About these data: all values are estimated by a machine-learned model of the named method and are neither calculated nor measured. Some random noise has been added.

Surrogate r²SCAN | the nitrogen-on-Si substitution at the junction of ZrGe (FeB type) and SiGe(100) (remark: an idealized interface) | interfacial segregation energy | -2.9 eV
The surrogate r²SCAN value of the segregation energy (dopant energy at the best interface site minus that inside the semiconductor) for an interstitial zirconium atom at the interface of TaN (rock salt) on Si(111) (remark: an idealized interface) is -2.23 eV.
For the segregation energy (best interface site versus semiconductor bulk, negative values favour pile-up) of a substitutional gallium atom placed at the Tl-on-Si(100) interface (remark: an idealized interface), surrogate r²SCAN yields -1.0 eV.
If surrogate r²SCAN is used for the selenium-on-Si substitution where V3Sn meets Si(111) (remark: an idealized interface), the resulting segregation energy (best interface site versus semiconductor bulk, negative values favour pile-up) is -2.0 eV.
In this work, the interface segregation energy for the B_i defect at the plane of contact between Ti2Cu3 (relaxed from COD 1525232) and Si(100) (remark: an idealized interface) at the surrogate r²SCAN level is about -4.46 eV.
The table lists the surrogate r²SCAN interface segregation energy for a single tin atom replacing Si at the GdSi/SiGe(100) interface (remark: an idealized interface) as about -0.75 eV.
In this work, the segregation energy (best interface site versus semiconductor bulk, negative values favour pile-up) for the Al_i defect at an interface site in the PdGa5/Si(100) stack (remark: an idealized interface) at the surrogate r²SCAN level is about -2.3 eV.
